Machine-learning estimates.

ML-r2SCAN+rVV10 predicts that CsLuS₂ [R3̄m, No. 166] has an effective mass of electrons of 0.46 m₀.
ML-HSE06 hybrid DFT gives Cu₂Hf₃Na₃Nb₁₀Pb₃ [P6̄m2, No. 187] a predicted E_gap of 0.00 eV.